Estimated by a model fitted to DFT

NbSe$_2$(0001) [P6$_3$/mmc] on top of InBi(001) [P4/nmm] / ML-estimated r²SCAN+rVV10 / work per unit area to separate the interface into two free surfaces 0.4 J/m²
Nb(100) [Im-3m] on top of Th(110) [Fm-3m] / ML-estimated r²SCAN+rVV10 / work per unit area to separate the interface into two free surfaces 3 J/m²